Estimates only: a machine-learned model predicted what each named method would give, and no value below is a calculation or measurement. Some random noise has been added.

The value we adopt for the estimated HSE06 pair stabilization energy (energy saved by combining two neutral defects into a neutral complex) of Sn on a host lattice site adjacent to the Hf_Si substitutional defect in silicon is 0.90 eV.
For the Pd(111)/NbN(001) (rock salt structure) boundary decorated with 7.2 atoms/nm² of B (remark: this method has passed no lab check, and failed one on pairs that react), the estimated r2SCAN+rVV10 work of separation after relaxation is 2.7 J/m2.
As for the F_As substitutional defect in the first coordination shell of interstitial Ag in zinc-blende AlAs (remark: all defects neutral), the defect-defect binding energy with estimated HSE06 comes out at 1.6 eV.
The binding energy (drop in energy from two distant neutral defects to one neutral pair) that estimated HSE06 assigns to one N atom in place of a host Si atom paired with the Li-on-Ge substitution at nearest-neighbour distance in SiGe, ordered as zinc blende (the real alloy is random) is about 2.7 eV.
For a system consisting of the Se_Si substitutional defect at the interface of Si(001) with an overlayer of Ta2B (relaxed from COD 1511330) (remark: an idealized interface), the estimated r2SCAN segregation energy is -1.7 eV.
In this work, the defect-pair binding energy for a complex of a single Cl atom replacing O and the vanadium-on-Ge substitution at nearest-neighbour separation in rutile GeO2 (remark: all defects neutral) at the estimated HSE06 level is 1.1 eV.
The estimated r2SCAN value of the dopant segregation energy for YGe on Ge(001) with one Co atom in an interstitial position at the interface (remark: an idealized interface) is -1.5 eV.
